Approximate values: calculated results with some random noise added.

We report the approximate HSE06 association energy (energy cost of separating the pair) for Fe_{Ti}⁺ + V_{O}²⁺ → (Fe_{Ti}-V_{O})³⁺ for a substitutional iron impurity at the titanium site neighboring an oxygen-site vacancy in tetragonal strontium titanate (remark: sensitive to the host's soft mode; the perfect host can distort, which the reference lacks) as 0.21 eV.
When Be on Ga's site next to a vacancy of Ga in zinc-blende GaAs (F-43m) (remark: Be_Ga–v_Ga can rearrange into a lower defect; v_Ga can rearrange into a lower defect) is treated with approximate HSE06, the association energy (energy cost of separating the pair) for Be_{Ga}⁻ + V_{Ga}⁻ → (Be_{Ga}-V_{Ga})²⁻ is about 0.3 eV.
Within the approximate HSE06 approximation, the association energy (energy cost of separating the pair) for Si_{B}⁺ + V_{N}⁰ → (Si_{B}-V_{N})⁺ for Si on B's site next to a vacancy of N in h-BN (P63/mmc) takes the value about 2.7 eV.
With exchange and correlation described by approximate HSE06, the association energy (energy cost of separating the pair) for Si_{Al}⁺ + V_{Al}⁻ → (Si_{Al}-V_{Al})⁰ for Si on Al's site next to a vacancy of Al in alpha-Al2O3 (R-3c) (remark: Si_Al–v_Al can rearrange into a lower defect; v_Al can rearrange into a lower defect) is 0.91 eV.
Based on approximate HSE06, the association energy (energy cost of separating the pair) for Fermi level at the host's own trapped hole's level for a substitutional tungsten impurity at the indium site neighboring the oxygen self-interstitial in c-indium oxide is estimated at about -1.2 eV.
For Lu on Hf's site next to Si on Hf's site in monoclinic HfO2 (P21/c) (remark: the host may rearrange around Lu_Hf–Si_Hf(+1)), the approximate PBE0 association energy (energy cost of separating the pair) for Lu_{Hf}⁰ + Si_{Hf}⁺ → (Lu_{Hf}-Si_{Hf})⁺ is about 0.30 eV.
Q: What is the approximate HSE06 association energy (energy cost of separating the pair) for n-type limit, E_F = E_c for a substitutional chlorine impurity at the carbon site neighboring a substitutional vanadium impurity at the silicon site in 4H-silicon carbide? A: about 0.9 eV.
The association energy (energy cost of separating the pair) for P_{Si}⁺ + Hᵢ⁻ → (P_{Si}-Hᵢ)⁰ obtained with approximate PBE0 for a substitutional phosphorus impurity at the silicon site neighboring a hydrogen interstitial defect in zircon-type hafnium silicate is about 0.62 eV.
[approximate PBE0] The association energy (energy cost of separating the pair) for C_{B}⁻ + C_{B}⁰ → (C_{B}-C_{B})⁻ for a substitutional carbon impurity at the boron site neighboring a substitutional carbon impurity at the boron site in hexagonal boron nitride is about 0.04 eV.
Method: approximate PBE0; property: association energy (energy cost of separating the pair) for C_{O}⁻ + Liᵢ⁺ → (C_{O}-Liᵢ)⁰; structure: C on O's site next to interstitial Li in monoclinic HfO2 (P21/c); value: 0.49 eV.
Note that the approximate HSE06 association energy (energy cost of separating the pair) for C_{N}⁻ + Hᵢ⁺ → (C_{N}-Hᵢ)⁰ for C on N's site next to interstitial H in wurtzite GaN (P63mc) is 1.59 eV.
Going by approximate HSE06, the association energy (energy cost of separating the pair) for Hᵢ⁺ + Nᵢ⁻ → (Hᵢ-Nᵢ)⁰ for a hydrogen interstitial defect neighboring the nitrogen self-interstitial in wurtzite gallium nitride should be about 2.6 eV.
Turning to N on O's site next to N on O's site in rutile SnO2 (P42/mnm), the approximate r2SCAN association energy (energy cost of separating the pair) for N_{O}⁻ + N_{O}⁰ → (N_{O}-N_{O})⁻ amounts to 0.5 eV.
Checked the approximate HSE06 association energy (energy cost of separating the pair) for n-type limit, E_F = E_c for La on Hf's site next to Sc on Hf's site in monoclinic HfO2 (P21/c) and got -0.28 eV.
The approximate HSE06 association energy (energy cost of separating the pair) for p-type limit, E_F = E_v for O on S's site next to O on S's site in 2H-MoS2 (P63/mmc) is about 0.27 eV.
Our approximate HSE06 estimate of the association energy (energy cost of separating the pair) for As_{Ga}⁺ + As_{Ga}²⁺ → (As_{Ga}-As_{Ga})³⁺ for an arsenic-on-gallium antisite neighboring an arsenic-on-gallium antisite in zinc-blende gallium arsenide is about -0.17 eV.
Next is a substitutional yttrium impurity at the hafnium site neighboring an oxygen-site vacancy in polar orthorhombic hafnium oxide (Pca2₁, no. 29), where approximate HSE06 puts the association energy (energy cost of separating the pair) for Y_{Hf}⁻ + V_{O}⁰ → (Y_{Hf}-V_{O})⁻ at -0.18 eV.
At the approximate r2SCAN level, the association energy (energy cost of separating the pair) for Nb_{Hf}⁺ + Sr_{Hf}⁰ → (Nb_{Hf}-Sr_{Hf})⁺ for Nb on Hf's site next to Sr on Hf's site in monoclinic HfO2 (P21/c) (remark: the host may rearrange around Nb_Hf–Sr_Hf(+1); the host may rearrange around Sr_Hf(0)) is -0.01 eV.
